Estimated by a model fitted to DFT

compound, symmetry, case, theory, result
"crystalline InGaZnO4, with Ga and Zn ordered in rows", -, Ga on Zn's site next to Hf on Zn's site, ML-estimated HSE06, binding energy (positive if they attract) (Ga_Zn(+1) + Hf_Zn(+2) → Ga_Zn–Hf_Zn(+3)) -0.6 eV
beta-Si3N4, P63/m, one K atom in an interstitial position and Zr on the Si sublattice on neighbouring sites, estimated HSE06, pair binding energy at total charge -1 1.98 eV
bixbyite In2O3, -, N on O's site next to interstitial Co, ML-estimated HSE06, binding energy for N_O(0) + Co_i(+2) → N_O–Co_i(+2) 0.94 eV
4H-SiC, -, nearest-neighbor pair of substitutional silicon on the carbon sublattice and arsenic on the carbon site, surrogate HSE06, "energy lowering upon pairing, As_C(+1) + Si_C(0) → As_C–Si_C(+1) -0.07 eV"
wurtzite GaN, -, extra H atom between lattice sites immediately neighbouring one Ti atom in place of a host Ga atom, ML-HSE06, pair binding energy (Ti_Ga(+1) + H_i(+1) → Ti_Ga–H_i(+2)) -0.26 eV
wurtzite ZnO, P63mc, complex of the H_i defect and substitutional C on the O site at nearest-neighbour separation, surrogate HSE06, binding energy (positive if they attract) (C_O(+4) + H_i(+1) → C_O–H_i(+5)) -1.18 eV
monoclinic ZrO2, -, Hf_Zr-Mn_i pair, estimated HSE06, neutral-state association energy 0.04 eV
h-BN, P63/mmc, nearest-neighbour pair of the C-on-N substitution and Cd occupying one B site, ML-HSE06, neutral-state association energy 1.28 eV